Task: estimate the ML-hybrid DFT (HSE06) result for Cr3 F17 K4 S1 (Cm).
Answer: estimated E_gap 3.87 eV

Q: What does ML-DFT (r2SCAN) give for Ba3 Bi3 Sc1 (C2/m)?
A: The ε_elec from r2SCAN is 9.2.

Task: estimate the ML-r2SCAN+rVV10 with HSE06 band edges result for H_i in iodosyl sulfate (SI2O6) (C2/c) (remark: further charges may be stable).
Answer: donor level (+/0) above Ev 1.97 eV

Task: estimate the ML-DFT (r2SCAN) result for F6 K1 Li2 (I41/amd).
Answer: E_f -2.14 eV/atom